Y4NiCu (P4/mmm); ML-r²SCAN; elastic constant (C33) 86 GPa
orthorhombic Y3Bi2As (Immm); ML-r2SCAN+rVV10; elastic constant (C33) 125 GPa
rhombohedral Ti2Te3 (R-3); ML-r2SCAN+rVV10; elastic constant (C33) 93 GPa
tetragonal SrAg4Zn5 (P4/mmm); ML-r²SCAN; elastic constant (C33) 88 GPa
monoclinic Gd4In8Sn3O7 (P21/m); ML-r²SCAN; elastic constant (C33) 92 GPa
orthorhombic SrZnGa3S6 (I222); ML-r²SCAN; elastic constant (C33) 76 GPa
triclinic In6Ag4IrRh4Au3 (P1); ML-r²SCAN; elastic constant (C33) 181 GPa
ScCo2NiC (P4/mmm); ML-r²SCAN; elastic constant (C33) 356 GPa
orthorhombic GaTaO4 (Cmcm); ML-r2SCAN+U; elastic constant (C33) 211 GPa
monoclinic Y3Hf3Ge8Au4 (P2/m); ML-r²SCAN; elastic constant (C33) 165 GPa
orthorhombic V2CrIr5 (Pbam); ML-r²SCAN; elastic constant (C33) 509 GPa
NaCaMgFeO6 (Cmmm); ML-r2SCAN+U; elastic constant (C33) 223 GPa